1. Gd4Ge3O12 in I-43d, cubic, one gadolinium and one germanium atom with their lattice sites swapped, charge: 0: ML-DFT-r2SCAN antisite pair formation energy (nearby sites) 3.95 eV
2. La2SnMo in P4/mnc, Mo and La on each other's sites, charge: 0: ML-DFT-r2SCAN antisite pair formation energy (nearby sites) 2.74 eV
3. Ti5Ge4 in C2/m, Ti and Ge on each other's sites, charge: 0: ML-DFT-r2SCAN antisite pair formation energy (nearby sites) 3.32 eV
4. Ca2Y2AgAuS6 in P-1, triclinic, one calcium and one gold atom with their lattice sites swapped, charge: 0: ML-r2SCAN+rVV10 antisite pair formation energy (nearby sites) 1.57 eV
5. Sc6WO12 in R-3, rhombohedral, one tungsten and one scandium atom with their lattice sites swapped, charge: 0: ML-DFT-r2SCAN antisite pair formation energy (nearby sites) 1.50 eV
6. Ca4PNTe in Cmcm, P and Te on each other's sites, charge: 0: ML-r2SCAN+rVV10 antisite pair formation energy (nearby sites) 0.02 eV
7. Y3Pd8Zn in R3m, rhombohedral, one palladium and one zinc atom with their lattice sites swapped, charge: 0: ML-DFT-r2SCAN antisite pair formation energy (nearby sites) 0.33 eV
8. Nb7TaC8 in C2, Ta and Nb on each other's sites, charge: 0: ML-DFT-r2SCAN antisite pair formation energy (nearby sites) -0.11 eV
9. trinickel aluminide (Ni3Al) in Pm-3m, cubic, one aluminum and one nickel atom with their lattice sites swapped, charge: 0: ML-DFT-r2SCAN antisite pair formation energy (nearby sites) 1.07 eV
10. YIrB4 in Pbam, orthorhombic, one boron and one iridium atom with their lattice sites swapped, charge: 0: ML-DFT-r2SCAN antisite pair formation energy (nearby sites) 3.21 eV
11. CaSc2HfS6 in R3, Hf and Sc on each other's sites, charge: 0: ML-DFT-r2SCAN antisite pair formation energy (nearby sites) 0.07 eV
12. CaRu4Sn6 in I-42m, Ru and Sn on each other's sites, charge: 0: ML-DFT-r2SCAN antisite pair formation energy (nearby sites) 2.34 eV
13. TiAu2 in Cmcm, orthorhombic, one gold and one titanium atom with their lattice sites swapped, charge: 0: ML-DFT-r2SCAN antisite pair formation energy (nearby sites) 1.63 eV
14. arsenic monoselenide (AsSe) in Fm-3m, cubic, one arsenic and one selenium atom with their lattice sites swapped, charge: 0: ML-r2SCAN+rVV10 antisite pair formation energy (nearby sites) 0.13 eV
15. Nb3Sr4 in P63/m, hexagonal, one niobium and one strontium atom with their lattice sites swapped, charge: 0: ML-r2SCAN+rVV10 antisite pair formation energy (nearby sites) 2.44 eV
16. strontium yttrate (SrY2O4) in Fd-3m, cubic, one strontium and one yttrium atom with their lattice sites swapped, charge: 0: ML-DFT-r2SCAN antisite pair formation energy (nearby sites) 0.98 eV
17. GaSiAsO5 in P21/c, monoclinic, one arsenic and one silicon atom with their lattice sites swapped, charge: 0: ML-DFT-r2SCAN antisite pair formation energy (nearby sites) 2.43 eV
18. La6Ce6S9N5 in P-4m2, tetragonal, one lanthanum and one nitrogen atom with their lattice sites swapped, charge: 0: ML-DFT-r2SCAN antisite pair formation energy (nearby sites) 6.31 eV
19. ordered MgSnSb1.5P0.5 in C2, monoclinic, one tin and one magnesium atom with their lattice sites swapped, charge: 0: ML-r2SCAN+rVV10 antisite pair formation energy (nearby sites) 0.71 eV
20. Ti2AlO in P63/mmc, Al and Ti on each other's sites, charge: 0: ML-DFT-r2SCAN antisite pair formation energy (nearby sites) 1.96 eV
21. ordered Cd0.75Mg0.25Se in P-43m, cubic, one cadmium and one magnesium atom with their lattice sites swapped, charge: 0: ML-r2SCAN+rVV10 antisite pair formation energy (nearby sites) 0.01 eV
22. Y10PPt3C4 in P63/mcm, hexagonal, one platinum and one yttrium atom with their lattice sites swapped, charge: 0: ML-DFT-r2SCAN antisite pair formation energy (nearby sites) 3.71 eV
23. NbSi2 in P6222, Si and Nb on each other's sites, charge: 0: ML-DFT-r2SCAN antisite pair formation energy (nearby sites) 4.93 eV
24. Pr3HfSb5 in P63/mcm, hexagonal, one praseodymium and one hafnium atom with their lattice sites swapped, charge: 0: ML-DFT-r2SCAN antisite pair formation energy (nearby sites) 2.41 eV
25. SmAl2C2 in P-3m1, trigonal, one samarium and one aluminum atom with their lattice sites swapped, charge: 0: ML-DFT-r2SCAN antisite pair formation energy (nearby sites) 3.94 eV
26. RhTa7O19 in P-6c2, Ta and Rh on each other's sites, charge: 0: ML-DFT-r2SCAN antisite pair formation energy (nearby sites) 0.75 eV
27. NaY2Nb15Pd2 in P1, Nb and Pd on each other's sites, charge: 0: ML-DFT-r2SCAN antisite pair formation energy (nearby sites) 0.13 eV
28. Ba2Mg2As2O in P63/mmc, hexagonal, one arsenic and one magnesium atom with their lattice sites swapped, charge: 0: ML-DFT-r2SCAN antisite pair formation energy (nearby sites) 4.85 eV
29. NiNaS3 in Pnma, orthorhombic, one nickel and one sodium atom with their lattice sites swapped, charge: 0: ML-DFT-r2SCAN antisite pair formation energy (nearby sites) 1.70 eV
30. Ba2Ca4Zn3Sb9Rh12 in P-4m2, tetragonal, one zinc and one rhodium atom with their lattice sites swapped, charge: 0: ML-DFT-r2SCAN antisite pair formation energy (nearby sites) 0.51 eV
31. NaLi4SnPF in R-3m, P and Li on each other's sites, charge: 0: ML-DFT-r2SCAN antisite pair formation energy (nearby sites) 3.62 eV
32. Cr2FePt9 in P4/mmm, tetragonal, one chromium and one platinum atom with their lattice sites swapped, charge: 0: ML-DFT-r2SCAN antisite pair formation energy (nearby sites) 0.36 eV